Estimates for ideal, clean interfaces

We ran ML-r2SCAN+rVV10 on the TiRu(110) (Pm$\bar{3}$m)/CuS(0001) (P6$_{3}$/mmc) interface and found that its interfacial work of separation is 3.42 J/m2.
We ran ML-r2SCAN+rVV10 on the Ti$_{2}$AlC(0001) (P6$_{3}$/mmc)/SmRh(100) (Pm$\bar{3}$m) interface and found that its interfacial work of separation is 4.6 J/m2.